Estimates, from a fitted model

Columns: ML-estimated C_13 [GPa]; ML-estimated highest phonon frequency [cm⁻¹]; ML-estimated enthalpy of formation ΔH_f [eV/atom]; ML-estimated melting point T_m [K]; ML-estimated bulk modulus B [GPa]
F2: 2.7 1108 -0.22 78.0 4.0
V0.8Cu0.2: 120 303 0.01 1506 170
Y3Cu9(OH)19I8: 24 2638 -1.21 794 35
Ti6Fe3C3O15N4: 90 1431 -2.10 1376 110
MgBr0.2F1.8: 53 567 -3.67 1400 80
KMgNO4: 22 1299 -1.56 902 39
LiEuF4: 51 484 -3.86 1202 73